Machine-learning estimates, not calculations

{"compound": "α-quartz SiO2", "space_group": "P3221", "system": "first-neighbour pair formed by the Ag_Si substitutional defect and the C_Si substitutional defect", "method": "ML-HSE06", "remark": "shallow levels aren't counted", "ε(+1/0) referenced to the valence band edge [eV]": 0.96}